Estimates, from a fitted model

Columns: ML-estimated thermal conductivity [W/(m K)]; ML-estimated formation enthalpy [eV/atom]; ML-estimated temperature of fusion [K]; ML-estimated Debye temperature [K]; ML-estimated volume per atom [Å³]
Re$_{0.54}$Co$_{0.46}$N = 28 -0.14 1758 466 10.0
Ta$_{5}$Te$_{4}$ = 3.7 -0.35 1878 203 23
AlAg$_{5}$S$_{4}$ = 0.32 -0.42 1182 182 20
Bi$_{2}$SO$_{11}$Br$_{2}$ = 1.0 -0.67 772 238 15.1
Ba0.1Mn0.9S = 1.8 -1.2 1606 298 20
sodium rubidium praseodymium fluoride Na5Rb2PrF10 = 1.1 -3.3 1049 320 15.9
NaInHgS$_{3}$ = 0.9 -0.75 976 180 25
Ca$_{1.94}$Ba$_{0.06}$Sb$_{2}$O$_{7}$ = 2.8 -2.4 1882 563 12.6
NaLaTi2S6 = 0.79 -1.7 1323 312 21
CaAl$_{2}$F$_{8}$ = 4.2 -4.0 1196 520 12.8
LiMg0.92Zn0.08Bi = 3.7 -0.50 978 248 25
Na$_{3}$DyNiSO$_{7}$ = 1.7 -2.3 1372 421 12.5
Ca$_{2}$P$_{2}$NiO$_{8}$ = 3.1 -2.8 1616 514 12.1
HfBiPd = 5.3 -0.53 1475 174 20
Na$_{2}$H$_{6}$IrO$_{6}$ = 2.1 -1.2 660 355 9.2
Pt$_{3}$SnP$_{7}$ = 12 -0.54 1464 400 17.1
hexagonal Nb$_{4}$CrSe$_{8}$ (No. 194) = 2.0 -1.0 1625 279 20
RbLiGa$_{2}$S$_{4}$ = 2.4 -1.3 1189 281 23
cubic Ag$_{3}$VS$_{3.37}$Se$_{0.63}$ (No. 215) = 0.66 -0.42 1037 178 24
Ca$_{0.153}$Sn$_{0.867}$Ge$_{0.94}$O$_{2.93}$Se$_{0.1}$ = 2.8 -1.8 1115 308 16.2
triclinic Re$_{3}$Se$_{4}$O (No. 2) = 2.4 -0.56 1304 198 19.9
TmNiSn0.06Bi0.94 = 3.0 -0.73 1613 267 22
BaAg$_{2}$O$_{2}$ = 1.1 -1.3 1410 202 18.5
HfSb$_{6}$Be$_{3}$Se$_{12}$Te$_{2}$ = 0.68 -0.51 1021 193 26